Machine-learned estimates follow: all values approximate what the named method would give, and none is a calculation or measurement. Some random noise has been added.

For the pairing energy (positive = bound) for neutral pair from neutral constituents for the complex formed by fluorine on a lattice site and niobium on a lattice site in diamond-cubic germanium (Fd3̄m), the ML-estimated HSE06 value is 2.1 eV.
Going by ML-estimated HSE06, the overall binding energy for a vacancy decorated with one Zn and one Ga on adjacent substitutional sites in Si (remark: all defects neutral) should be about 3.50 eV.
The ML-estimated HSE06 value of the binding energy Eb (isolated defects minus complex) for neutral defects for a defect pair of Nb replacing Si and Ru in an interstitial position in zinc blende SiGe (compositionally ordered alloy) is 1.55 eV.
For the B interstitial attached to a vacancy with four Se on neighbouring lattice sites in Ge, the incremental binding energy (separate cluster and interstitial minus the combined complex, all neutral) expected from ML-estimated HSE06 is 1.7 eV.
Based on ML-estimated HSE06, the complex binding energy for neutral defects (positive = bound) for lithium at a substitutional site next to an aluminum interstitial in diamond cubic Si is estimated at about 4.63 eV.
Evaluating the binding energy for neutral defects (isolated defects minus complex) for a pair made of the vanadium interstitial and Re on the Ge site in zincblende Si0.5Ge0.5 (F-43m, No. 216, ordered alloy structure) with ML-estimated HSE06 gives 2.49 eV.
Going by ML-estimated HSE06, the E_bind (neutral defects, energy cost of separating the pair) for a defect pair of an As atom occupying a Ge lattice site and a Pd atom occupying a Si lattice site in zinc-blende Si0.5Ge0.5 (an ordered alloy) should be about 1.9 eV.
What does ML-estimated HSE06 give for the pair binding energy (positive if bound) for neutral pair from neutral constituents of the (S_Ge–Zr_i) defect complex in diamond-cubic Ge? about 1.9 eV.
For H on Si's site next to P on Ge's site in zinc-blende SiGe (F-43m, an ordered alloy), the ML-estimated HSE06 pair binding energy (energy released on pairing) for neutral defects is 2.0 eV.
With ML-estimated HSE06, the interstitial binding energy (relative to the existing neutral cluster and a distant neutral interstitial, positive if bound) for Ta at an interstitial site attached to a vacancy with three B on neighbouring lattice sites in diamond-cubic germanium is about 4.84 eV.
The total association energy (energy released when the vacancy and all dopants come together, all species neutral) for a vacancy with two Al and two Si on neighbouring lattice sites in germanium, according to ML-estimated HSE06, is 1.0 eV.
Applied to the W-Ge pair (W(i)–Ge(Si)) in Si (silicon), ML-estimated HSE06 gives the pairing energy for neutral pair from neutral constituents (energy released on pairing) as about 0.3 eV.
For a dopant-vacancy complex of composition Mg3SV in diamond cubic silicon (Fd-3m), the ML-estimated HSE06 total neutral-cluster binding energy is 7.0 eV.
Here the E_bind for neutral defects (isolated defects minus complex) for the ruthenium–vacancy pair (Ru_Si–V_Si) in Si is given by ML-estimated HSE06 as 2.4 eV.
In the case of an Ag_{i}-Ta_{Ge} pair in diamond-cubic Ge (Fd-3m), the association energy (neutral pair from neutral constituents, > 0 is attractive) from ML-estimated HSE06 is about 0.6 eV.
ML-estimated HSE06 puts the binding energy (positive if they attract) (between neutral defects) for the complex formed by a substitutional vanadium impurity and a substitutional nickel impurity in diamond cubic Si (Fd3̄m, #227) at 2.2 eV.
Evaluating the incremental binding energy (separate cluster and interstitial minus the combined complex, all neutral) for the complex formed when the Pt_i defect joins a dopant-vacancy complex of composition InV in germanium with ML-estimated HSE06 gives 3.1 eV.
Density functional theory with ML-estimated HSE06 puts the binding energy (positive if they attract) (between neutral defects) for F at an interstitial site neighboring a Si vacancy in zinc-blende Si0.5Ge0.5 (F-43m, an ordered alloy) at 1.79 eV.
